NaAcS2 [R-3m], (11-23) surface / ML-DFT (r2SCAN) / ionization potential: 4.90 eV
CaIn2O4 [R-3m], (0001) surface / ML-r2SCAN+rVV10 / ionization potential: 6.49 eV
(010) NaAlOS surface [Cmc2<sub>1</sub>] / ML-r2SCAN+rVV10 / ionization potential: 5.38 eV
(10-11) MoAsTe<sub>2</sub> surface [P-3m1] / ML-r2SCAN+rVV10 / ionization potential: 4.78 eV
zinc manganese oxide (Zn<sub>3</sub>MnO<sub>4</sub>) [P3m1], (02-21) surface / ML-DFT (r2SCAN) / ionization potential: 4.71 eV
AgInS2 [R-3m], (0001) surface / ML-r2SCAN+rVV10 / ionization potential: 4.95 eV
LiCdAlTe3 [C2221], (110) surface / ML-r2SCAN+rVV10 / ionization potential: 5.74 eV
barium titanium vanadium oxide (Ba<sub>3</sub>Ti<sub>2</sub>VO<sub>9</sub>) [C2/m], (151) surface / ML-r2SCAN+U / ionization potential: 4.61 eV
Sr6AsP3O16 [Pbcn], (100) surface / ML-r2SCAN+U / ionization potential: 5.81 eV
TlSeS [C2/m], (10-1) surface / ML-DFT (r2SCAN) / ionization potential: 4.80 eV
Ag<sub>6</sub>SiO<sub>4</sub>(WO<sub>4</sub>) [I4<sub>1</sub>/amd], (101) surface / ML-DFT (r2SCAN) / ionization potential: 5.79 eV
(0001) Ra<sub>3</sub>Mn<sub>2</sub>Al<sub>6</sub>Sb<sub>6</sub>O<sub>23</sub> surface [R32] / ML-DFT (r2SCAN) / ionization potential: 3.92 eV
LiF [P63mc], (10-10) surface / ML-DFT (r2SCAN) / ionization potential: 8.24 eV
(0001) Tl<sub>2</sub>Zr(AlO<sub>3</sub>)<sub>2</sub> surface [R-3m] / ML-DFT (r2SCAN) / ionization potential: 5.44 eV
(100) Bi<sub>2</sub>Se<sub>2</sub>S surface [Pnma] / ML-r2SCAN+D4 / ionization potential: 5.54 eV
(-111) Nb<sub>8</sub>O<sub>3</sub>(PO<sub>4</sub>)(P<sub>2</sub>O<sub>7</sub>)<sub>7</sub> surface [P1] / ML-r2SCAN+rVV10 / ionization potential: 5.73 eV
(11-20) Sc<sub>3</sub>CHS<sub>2</sub> surface [R3m] / ML-r2SCAN+rVV10 / ionization potential: 4.27 eV
strontium bismuth sulfide (Sr<sub>4</sub>Bi<sub>2</sub>S) [I4/mmm], (112) surface / ML-DFT (r2SCAN) / ionization potential: 3.04 eV
lithium thorium nitride (LiTh<sub>2</sub>N<sub>3</sub>) [P-3m1], (0001) surface / ML-DFT-PBEsol / ionization potential: 3.25 eV
BaS2O6 [R-3m], (10-11) surface / ML-DFT (r2SCAN) / ionization potential: 6.24 eV
(010) MgB<sub>2</sub>C<sub>2</sub> surface [Pmmn] / ML-DFT (r2SCAN) / ionization potential: 2.30 eV
(110) Ba<sub>3</sub>BSbN<sub>2</sub> surface [Pm-3m] / ML-r2SCAN+rVV10 / ionization potential: 2.14 eV
(210) Bi<sub>2</sub>O<sub>2</sub>IBr surface [Pmma] / ML-r2SCAN+rVV10 / ionization potential: 6.31 eV
(30-1) SbPSe<sub>3</sub> surface [C2] / ML-r2SCAN+rVV10 / ionization potential: 5.48 eV